Estimates from a network trained on simulations for possibly hypothetical materials (not simulated directly):

ML-HSE gives Pt1 Rb2 S2 (Immm, No. 71) an estimated bandgap of 2.42 eV.

ML-HSE predicts that Zn2TiO4 (Pbca) has an estimated bandgap of 4.03 eV.